ML-r2SCAN with HSE06 band edges gives Ag on Sc's site in Sc2Se3 [Fddd] (in the growth that favours it most) (remark: further charges may be stable) a formation energy with the Fermi level at midgap of 0.9 eV.
ML-r2SCAN+rVV10 with HSE06 band edges gives S on Tl's site in InTlS3 [Pnma] (in the growth that favours it most) (remark: further charges may be stable) a formation energy with the Fermi level at midgap of 1.0 eV.
an ML model of the study of a defect (r2SCAN, against HSE06's band edges) predicts that oxygen in an interstitial position in CdGeP₂ [No. 122] (remark: further charges may be stable) has a ΔEf of the defect at midgap under optimal growth conditions for its formation of 1.6 eV.
ML-r2SCAN+rVV10 with HSE06 band edges gives strontium substituting for lanthanum in La₄N₂Se₃ [No. 15] (under the most favorable growth conditions for the defect) (remark: further charges may be stable) a formation energy with the Fermi level at midgap of 0.9 eV.
ML-r2SCAN with HSE06 band edges gives a sulfur monovacancy in MgCr₂S₄ (magnesium chromium sulfide) [No. 12] (under the most favorable growth conditions for the defect) (remark: further charges may be stable) a formation energy with the Fermi level at midgap of 1.8 eV.
an ML model of the study of a defect (r2SCAN, against HSE06's band edges) gives ruthenium substituting for sodium in Na₃AsSe₂S₂ [No. 31] (remark: further charges may be stable) a ΔEf of the defect at midgap under optimal growth conditions for its formation of 2.7 eV.
ML-r2SCAN with HSE06 band edges predicts that Ba on Ca's site in CaInF5 [C2/c] (in the growth that favours it most) (remark: further charges may be stable) has a formation energy with the Fermi level at midgap of 0.4 eV.
an ML model of the study of a defect (r2SCAN, against HSE06's band edges) gives iron substituting for lithium in half-Heusler LiAlGe (remark: further charges may be stable) a ΔEf of the defect at midgap under optimal growth conditions for its formation of 1.2 eV.
ML-r2SCAN with HSE06 band edges predicts that tin substituting for scandium in CuScS₂ (copper scandium sulfide) [No. 156] (under the most favorable growth conditions for the defect) (remark: further charges may be stable) has a formation energy with the Fermi level at midgap of 0.8 eV.
ML-r2SCAN with HSE06 band edges gives dysprosium substituting for strontium in Sr₄CaO₅ (strontium calcium oxide) [No. 87] (under the most favorable growth conditions for the defect) (remark: further charges may be stable) a formation energy with the Fermi level at midgap of -1.6 eV.
ML-r2SCAN with HSE06 band edges predicts that chromium substituting for antimony in Ra₂BiSbO₆ [No. 12] (under the most favorable growth conditions for the defect) (remark: further charges may be stable) has a formation energy with the Fermi level at midgap of 0.4 eV.
ML-r2SCAN with HSE06 band edges gives a sulfur monovacancy in Ag₂BeGeS₄ [No. 121] (under the most favorable growth conditions for the defect) (remark: further charges may be stable) a formation energy with the Fermi level at midgap of 1.2 eV.
ML-r2SCAN with HSE06 band edges gives Nb on Mo's site in GdMoO4Br [Cmcm] (in the growth that favours it most) (remark: further charges may be stable) a formation energy with the Fermi level at midgap of 2.1 eV.
ML-r2SCAN with HSE06 band edges predicts that gold substituting for oxygen in Pb₅HfTi₄O₁₅ (lead hafnium titanium oxide) [No. 35] (under the most favorable growth conditions for the defect) (remark: further charges may be stable) has a formation energy with the Fermi level at midgap of 3.0 eV.
ML-r2SCAN with HSE06 band edges gives a carbon monovacancy in C₇H₆HgI₂N₂ [No. 14] (under the most favorable growth conditions for the defect) (remark: further charges may be stable) a formation energy with the Fermi level at midgap of 0.9 eV.
ML-r2SCAN with HSE06 band edges predicts that Cd on Ir's site in CdIrF6 [R-3] (in the growth that favours it most) (remark: further charges may be stable) has a formation energy with the Fermi level at midgap of 2.0 eV.
an ML model of the study of a defect (r2SCAN, against HSE06's band edges) gives fluorine substituting for oxygen in SrGa₂O₄ (strontium gallium oxide) [No. 14] (remark: further charges may be stable) a ΔEf of the defect at midgap under optimal growth conditions for its formation of 0.1 eV.
ML-r2SCAN with HSE06 band edges gives zirconium substituting for calcium in Ca₅Ga₆O₁₄ (calcium gallium oxide) [No. 14] (under the most favorable growth conditions for the defect) (remark: further charges may be stable) a formation energy with the Fermi level at midgap of -0.4 eV.
an ML model of the study of a defect (r2SCAN, against HSE06's band edges) gives hydrogen in an interstitial position in SrSc₂O₄ (strontium scandium oxide) [No. 227] (remark: further charges may be stable) a ΔEf of the defect at midgap under optimal growth conditions for its formation of 1.0 eV.
ML-r2SCAN with HSE06 band edges predicts that magnesium substituting for aluminum in SrGaAlS₄ (strontium gallium aluminum sulfide) [No. 125] (under the most favorable growth conditions for the defect) (remark: further charges may be stable) has a formation energy with the Fermi level at midgap of 0.5 eV.
an ML model of the study of a defect (r2SCAN, against HSE06's band edges, with one trapped carrier's self-interaction removed) predicts that interstitial Na in Mg2GeSiN4 [Pmn21] (remark: further charges may be stable) has a ΔEf of the defect at midgap under optimal growth conditions for its formation of 3.2 eV.
ML-r2SCAN with HSE06 band edges gives dysprosium substituting for barium in BaTiO₃ (barium titanium oxide) [No. 140] (under the most favorable growth conditions for the defect) (remark: further charges may be stable) a formation energy with the Fermi level at midgap of -0.7 eV.
an ML model of the study of a defect (r2SCAN, against HSE06's band edges) gives chromium substituting for potassium in K₄Pr₂Se₃S₄ [No. 3] (remark: further charges may be stable) a ΔEf of the defect at midgap under optimal growth conditions for its formation of 2.4 eV.
ML-r2SCAN with HSE06 band edges predicts that fluorine substituting for oxygen in LaSb₅O₁₂ [No. 166] (under the most favorable growth conditions for the defect) (remark: further charges may be stable) has a formation energy with the Fermi level at midgap of 0.6 eV.
ML-r2SCAN with HSE06 band edges gives an yttrium self-interstitial in Y₃NO₆ [No. 148] (under the most favorable growth conditions for the defect) (remark: further charges may be stable) a formation energy with the Fermi level at midgap of 5.0 eV.
an ML model of the study of a defect (r2SCAN, against HSE06's band edges, with one trapped carrier's self-interaction removed) predicts that B on Ge's site in MgGa3GeN5 [Cmc21] (remark: further charges may be stable) has a ΔEf of the defect at midgap under optimal growth conditions for its formation of 2.0 eV.
ML-r2SCAN+rVV10 with HSE06 band edges predicts that an indium antisite on the thulium site in Ag₃Tm₂InS₆ (silver thulium indium sulfide) [No. 12] (under the most favorable growth conditions for the defect) (remark: further charges may be stable) has a formation energy with the Fermi level at midgap of 0.0 eV.
an ML model of the study of a defect (r2SCAN, against HSE06's band edges, with one trapped carrier's self-interaction removed) gives K on O's site in CuNb2O6 [I222] (remark: further charges may be stable) a ΔEf of the defect at midgap under optimal growth conditions for its formation of 3.5 eV.
ML-r2SCAN with HSE06 band edges gives antimony substituting for tin in Ag₂ZnSnS₄ (silver zinc tin sulfide) [No. 121] (under the most favorable growth conditions for the defect) (remark: further charges may be stable) a formation energy with the Fermi level at midgap of 0.7 eV.
an ML model of the study of a defect (r2SCAN+rVV10, against HSE06's band edges) gives oxygen in an interstitial position in GeBr₂ [No. 62] (remark: further charges may be stable) a ΔEf of the defect at midgap under optimal growth conditions for its formation of 1.4 eV.
an ML model of the study of a defect (r2SCAN, against HSE06's band edges) predicts that gallium in an interstitial position in TeO₂ [No. 225] (remark: further charges may be stable) has a ΔEf of the defect at midgap under optimal growth conditions for its formation of 2.5 eV.
ML-r2SCAN+rVV10 with HSE06 band edges predicts that copper substituting for beryllium in Zn₂Be₃Te₅ (zinc beryllium telluride) [No. 5] (under the most favorable growth conditions for the defect) (remark: further charges may be stable) has a formation energy with the Fermi level at midgap of -0.4 eV.